Estimates, from a fitted model

ML-estimated E_g [eV]:
CsY0.1Nd1.9Ag3Te5 1.22
Ta0.55As0.45S2 1.54
Mg0.61Mn0.39Ga2S4 3.05
Na0.8K0.2F 10.67
K2P2S6 2.82
KCdAs [P6_3/mmc] 0.49
Y0.5In0.5CuS2 2.02
K2InZnF7 6.75
ZnW0.71Mo0.29O4 3.32
Sn0.95Si0.05S 1.23
Sr3K3MnO8 1.66
Hf0.92Co0.08S2 1.86
PbBi0.26Sb1.74Te4 0.23
Sm0.5Ho0.5VO4 3.60
LaCd2.85Zn0.15P3 [P6_3/mmc] 0.79
Ba0.04Sr0.96Cu2SiS4 3.06
Zn0.85Mn0.15Te 2.28
BiS1.9Te0.1 1.11
SrLiSbO3 3.44
Br0.84F2.16KPb 3.95
Ag2CdGeSe4 1.42
Mo2SO3 1.72
Ba12SrCd3Te16 2.34
Mg0.13Zn0.87Fe2O4 [R3m] 1.96
TaTlLa2O6 3.47
Na2Hf0.02Mo1.98Se2O11 3.47
Cs3Nb9Te3.2Ti0.8O32 3.23
In1.8Ag0.27Se2.73 1.19
Cs5Sb(PSe3)4 2.00
Ca(DySe2)2 2.25
Ba3AuSe4Cl 1.61
Er6RuS12 [R-3] 1.34